Machine-learning estimates, not calculations

With ML-predicted r²SCAN+rVV10, we obtain for a HfB2(10-11)/ZnF2(110) stack (remark: this method failed a lab check: work of separation) a W_sep of 1.43 J/m^2.
Calculations on a Si3Ge(110) [diamond structure (100)]/SrZnF4(001) stack with ML-predicted r²SCAN+rVV10 yield a W_sep of 0.83 J/m^2.
Calculations on a NiSb2(101)/hexagonal La(0001) stack with ML-predicted r²SCAN+rVV10 yield a W_sep of 2.53 J/m^2.
Calculations on a KLaTe2(01-12)/KNdS2(0001) stack with ML-predicted r²SCAN+rVV10 yield a W_sep of 0.25 J/m^2.
Calculations on a Ni2B(101)/NaI(100) stack with ML-predicted r²SCAN+rVV10 (remark: this method failed a lab check: work of separation) yield a W_sep of 0.7 J/m^2.
With ML-predicted r²SCAN+rVV10, we obtain for Cmcm Pd3S(111) on Im-3m Mo(100) a W_sep of 4.57 J/m^2.
With ML-predicted r²SCAN+rVV10, we obtain for a WSi2(110)/InAs(111)A stack (remark: this method failed a lab check: work of separation) a W_sep of 1.68 J/m^2.
With ML-predicted r²SCAN+rVV10, we obtain for an IrGe4(10-10)/hexagonal Co(10-10) stack a W_sep of 3.11 J/m^2.
With ML-predicted r²SCAN+rVV10, we obtain for a TiSb2(110)/Nb5B6(010) stack a W_sep of 2.9 J/m^2.
Calculations on a TaSi2(0001)/ScNi2(111) stack with ML-predicted r²SCAN+rVV10 yield a W_sep of 5.3 J/m^2.
Calculations on a NbIr(100)/CaTi2O4(001) stack with ML-predicted r²SCAN+rVV10 yield a W_sep of 2.52 J/m^2.
Calculations on a Ta(110)/Ta-terminated Ta2AlC(0001) stack with ML-predicted r²SCAN+rVV10 (remark: this method has passed no lab check, and failed one on pairs that react) yield a W_sep of 5.68 J/m^2.
Calculations on a Ru(10-10)/Ca2V2O7(001) stack with ML-predicted r²SCAN+rVV10 (remark: this method failed a lab check: work of separation) yield a W_sep of 1.4 J/m^2.
With ML-predicted r²SCAN+rVV10, we obtain for Fm-3m Cu(111) on Fm-3m GeTe(111) (remark: this method failed a lab check: work of separation) a W_sep of 1.13 J/m^2.
With ML-predicted r²SCAN+rVV10, we obtain for a Mo3Ge(111)/CuAl(001) stack a W_sep of 3.69 J/m^2.
Calculations on a LaRh(010)/HoRh(110) stack with ML-predicted r²SCAN+rVV10 yield a W_sep of 1.84 J/m^2.